At the ML-r2SCAN+U level, orthorhombic GaMn7O18SrW in No. 38 shows an average phonon wavenumber of 393 1/cm.

According to ML-r2SCAN+rVV10, monoclinic Br8CdPa2 in No. 12 has an average phonon wavenumber of 100 1/cm.

According to ML-r2SCAN+U+rVV10, Ga2TiF8 in C2/c has an average phonon wavenumber of 289 1/cm.

At the ML-r2SCAN+rVV10 level, orthorhombic holmium oxysulfide in No. 71 shows an average phonon wavenumber of 275 1/cm.